formula & space group & functional & reflectance below the gap \\
\hline
BaMg2AsN & P-3m1 & ML-r2SCAN and r2SCAN+rVV10 & 0.221 \\
NiPN2 & I-42d & ML-HSE & 0.178 \\